Output of a DFT surrogate (not first-principles results).

When tetragonal F3FrLi2 (I4/mmm, no. 139) is calculated with ML-DFT-r2SCAN, the mh* (ab plane) is 3.02 m_0. When rhombohedral Na4O50Rb6W13Zr3 (R-3m, no. 166) is calculated with ML-DFT-r2SCAN, the mh* (ab plane) is 7.4 m_0. When tetragonal ClGe5O12V3 (I4/mmm, no. 139) is calculated with ML-DFT-r2SCAN, the mh* (ab plane) is 4.5 m_0. We ran ML-r²SCAN+U on trigonal GdO6PaTc (P-31c, no. 163) and found that its mh* (ab plane) is 4.6 m_0. When rhombohedral Mg2SSe (R3m, no. 160) is calculated with ML-r²SCAN+rVV10, the mh* (ab plane) is 1.15 m_0. When rhombohedral F6KV (R-3m, no. 166) is calculated with ML-DFT-r2SCAN, the mh* (ab plane) is 5.4 m_0. We ran ML-r²SCAN+rVV10 on Ca2Eu3H5I5O5 (I4/mmm) and found that its mh* (ab plane) is 37 m_0. When rhombohedral Al2CaO7Sm2 (R32, no. 155) is calculated with ML-DFT-r2SCAN, the mh* (ab plane) is 3.8 m_0. When trigonal BiInO6Te (P-31c, no. 163) is calculated with ML-DFT-r2SCAN, the mh* (ab plane) is 0.83 m_0. When hexagonal GeK2O9Si3 (P63/m, no. 176) is calculated with ML-DFT-r2SCAN, the mh* (ab plane) is 5.4 m_0. We ran ML-r²SCAN+rVV10 on tetragonal AsBaLiO4 (I-4, no. 82) and found that its mh* (ab plane) is 6.8 m_0. When Ba10MgRu4Se20 (I4/m) is calculated with ML-DFT-r2SCAN, the mh* (ab plane) is 4.3 m_0. We ran ML-DFT-r2SCAN on Rb2LiAu3F12 (R-3) and found that its mh* (ab plane) is 9.7 m_0. We ran ML-DFT-r2SCAN on RbGaW2O8 (P-3m1) and found that its mh* (ab plane) is 2.95 m_0. When tetragonal ScTe16Y3Zn10 (I-4m2, no. 119) is calculated with ML-r²SCAN+rVV10, the mh* (ab plane) is 0.64 m_0. We ran ML-DFT-r2SCAN on trigonal Ag2InLaO4 (P-3m1, no. 164) and found that its mh* (ab plane) is 2.11 m_0.